Calculated results with some random noise added

Y_Hf-Mg_Hf in HfO₂ in Pca2₁, orthorhombic was studied in approximate HSE06 (remark: the host may rearrange around Mg_Hf(0)), where its Eb for (Mg_Hf-Y_Hf)′ from Mg_Hf× + Y_Hf′ (energy released on pairing) equals 0.55 eV. Within approximate HSE06, Hᵢ-Ge_Al in corundum (Al₂O₃) is found to have an Eb for (Ge_Al-Hᵢ)× from Ge_Al• + Hᵢ′ (energy released on pairing) of 1.79 eV. S_C-S_C in 4H-SiC was studied in approximate HSE06, where its Eb for (S_C-S_C)• from S_C× + S_C• (energy released on pairing) equals -0.03 eV.